ML-r2SCAN+rVV10 predicts that ordered InSe<sub>0.5</sub>S<sub>0.5</sub> (No. 187) has a K<sub>0</sub> of 29.5 GPa.
ML-DFT-r2SCAN gives Zr<sub>2</sub>Mn<sub>4</sub>GaGe<sub>2</sub>Rh<sub>3</sub> (No. 194) an estimated band gap of 0.00 eV.
ML-DFT-r2SCAN gives La5Pt (Cm) an estimated band gap of 0.00 eV.
ML-DFT-r2SCAN predicts that AcPm<sub>2</sub>C<sub>3</sub>I<sub>3</sub>N<sub>6</sub> (No. 11) has a formation enthalpy of -1.13 eV per atom.
ML-DFT-HSE06 predicts that the (20-1) face of magnesium manganese scandium sulfide MgMnScS<sub>4</sub> (No. 15) (from the bulk band edges) has an ionisation energy of 6.13 eV.
ML-r2SCAN+rVV10 with HSE06 band edges gives a BaS(100)/HfO<sub>2</sub>(001) [Pbca] heterostructure, lattice match 2 a VBM of the film relative to the substrate of 2.29 eV.
ML-DFT-r2SCAN gives the (11-20) surface of Hg(NH3)F2 (R3m) a specific surface energy of 0.20 J m-2.
ML-DFT-HSE06 predicts that Ga-site Sn (SnGa) in gallium oxide Ga<sub>2</sub>O<sub>3</sub> (No. 12) (remark: further charges may be stable) has a trap level E<sub>t</sub> − E<sub>v</sub> (0/−) of 4.23 eV.
ML-r2SCAN with HSE06 band edges predicts that V on W's site in Cu6SnWS8 (F-43m) (in the growth that favours it most) (remark: further charges may be stable) has a formation energy ΔE<sub>f</sub> with the Fermi level at the center of the bandgap of 0.10 eV.
ML-DFT-r2SCAN gives amorphous Co<sub>63</sub>Ni<sub>25</sub>B<sub>12</sub> (at.%) (remark: a learned potential made the glass; the modulus is about 15% above a fully relaxed glass's) a Young's modulus (Y) of 151 GPa.
ML-DFT-r2SCAN gives Sr<sub>2</sub>SeGe<sub>2</sub>N<sub>2</sub> (No. 11) an estimated band gap of 0.51 eV.
ML-r2SCAN+rVV10 predicts that amorphous Ga<sub>2</sub>Ge<sub>34</sub>Te<sub>64</sub> (at.%) (remark: a learned potential made the glass) has an E<sub>form</sub> of 0.05 eV per atom.
ML-r2SCAN+rVV10 predicts that the (112) face of beryllium platinum sulfide BePt<sub>4</sub>S<sub>5</sub> (No. 119) has an ionisation energy of 5.79 eV.
ML-DFT-r2SCAN gives ordered In<sub>0.75</sub>Al<sub>0.25</sub>Se (No. 156) a K<sub>0</sub> of 19.8 GPa.
ML-r2SCAN+rVV10 predicts that the (001) face of rubidium indium antimonide RbInSb (No. 12) has a specific surface energy of 0.30 J m-2.
ML-r2SCAN+rVV10 with HSE06 band edges predicts that Pm-3m CsHgF3(110) on Immm RbO(011) has a VBM of the film relative to the substrate of -1.69 eV.
ML-r2SCAN+rVV10 with HSE06 band edges predicts that Cu<sub>3</sub>Au(111) bonded to olivine-structured Mg<sub>2</sub>SiO<sub>4</sub>(100) has an electron injection barrier of 3.68 eV.
an ML model of a dielectric-dependent hybrid with spin–orbit coupling gives KTa0.25Sb0.75O3/CaZrO3 on SrTiO3(001) (remark: this method failed a lab check) a VBM of the first layer relative to the second layer of -0.43 eV.
ML-DFT-r2SCAN predicts that the terbium cobalt telluride Tb<sub>6</sub>CoTe<sub>2</sub> (No. 189) has an electrical resistivity at 300 K of 157 uOhm cm.
ML-r2SCAN+rVV10 predicts that P63/mmc Ti2AlC(0001) on Immm Na2PtO2(001) (remark: this method failed a lab check) has a separation work of 2.03 J m-2.
ML-r2SCAN+rVV10 gives amorphous Hf<sub>5</sub>Te<sub>60</sub>S<sub>35</sub> (at.%) (remark: a learned potential made the glass) a ρ of 4.89 g cm⁻³.
ML-r2SCAN with HSE06 band edges gives As-site N (NAs) in Ga<sub>5</sub>As<sub>3</sub>S<sub>3</sub> (No. 25) (optimal growth conditions for forming the defect) (remark: further charges may be stable) a formation energy ΔE<sub>f</sub> with the Fermi level at the center of the bandgap of 1.33 eV.
ML-DFT-r2SCAN gives Mo2N on Ge(001) an interfacial energy γ of 1.19 J m-2.
ML-r2SCAN+U gives the cobalt gallium aluminum oxide CoGaAl<sub>2</sub>O<sub>6</sub> (No. 8) a modulus of rigidity of 101 GPa.